Neural-network predictions for materials that may not exist.

A dilute Ti impurity in Pd (P6_3/mmc, hexagonal) was studied in ML-r2SCAN, where its E_sol relative to the pure solute element equals -3.2 eV. Within ML-r2SCAN, a dilute Mn impurity in face-centered cubic Pt is found to have an E_sol relative to the pure solute element of -2.2 eV. Within ML-r2SCAN, a dilute Sn impurity in Zr (P6_3/mmc, hexagonal) is found to have an E_sol relative to the pure solute element of -1.3 eV. A dilute Mn impurity in W (Im-3m, cubic) was studied in ML-r2SCAN, where its E_sol relative to the pure solute element equals 0.6 eV. Within ML-r2SCAN, a dilute Se solute in Ag (Fm-3m) is found to have an E_sol relative to the pure solute element of 0.1 eV. Within ML-r2SCAN, a dilute Sn impurity in Ca (P6_3/mmc, hexagonal) is found to have an E_sol relative to the pure solute element of -1.5 eV.